| Formula | Method | Remark | ΔEv (first layer relative to the second layer) [eV] |
|---|---|---|---|
| Ca0.5Pb0.5Zr0.5Hf0.5O3–LaIn0.75Sc0.25O3 heterointerface, coherently strained to (001)-oriented LaScO3 | an ML model of a dielectric-dependent hybrid + spin-orbit coupling | this method failed a lab check | 0.83 |
| β-Al0.25In0.5Ga1.25O3–β-In0.5Al0.5GaO3 heterointerface, coherently strained to (001)-oriented β-Ga2O3 | an ML model of a dielectric-dependent hybrid + spin-orbit coupling | this method failed a lab check | -0.04 |
| CaZrO3–LaLu0.5In0.5O3 heterointerface, coherently strained to (001)-oriented KTaO3 | an ML model of a dielectric-dependent hybrid + spin-orbit coupling | this method failed a lab check | -0.90 |
| Sr0.5Ca0.5ZrO3/K0.5Na0.5NbO3 on NdScO3(001) | an ML model of a dielectric-dependent hybrid + spin-orbit coupling | this method failed a lab check | -0.62 |